Estimates, from a fitted model

Columns: ML-estimated E_g [eV]; ML-estimated rigidity [GPa]; ML-estimated linear expansion coefficient [ppm/K]; ML-estimated formation enthalpy [eV/atom]
NaO4SiTb | 6.22 48 9.4 -3.3
LiMgP0.96Ga0.04 | 2.12 42 14.6 -0.9
Mg3As0.7Sb1.3 | 0.80 19 19.7 -0.58
In2PdCl8 | 2.46 7.6 23.6 -1.1
IrAs0.95Si0.05P | 1.02 120 6.6 -0.63
Cd0.06In0.94Te0.01As0.99 | 0.52 27 5.1 -0.27
CsEuH3 (No. 221) | 2.17 13 25.8 -0.52
Pr(InO2)3 | 3.11 62 9.4 -2.4
Nb6BiI12 (No. 148) | 0.42 15 20.7 -0.62
Te0.96Se0.04 | 0.36 15 27.0 -0.02
BiOBr0.84I0.16 | 2.15 22 21.8 -1.1
KAsS2 | 2.23 8 32.6 -0.73
Sn0.1SGe0.9 | 1.51 20 13.3 -0.35
Gd0.44Sm0.56ScO3 (No. 62) | 5.59 90 9.1 -3.9
ErNb2Tl3Se12 | 1.11 14 16.3 -0.72
Tl0.04Cu1.96HgGeTe4 (I-42m) | 0.49 20 9.2 -0.16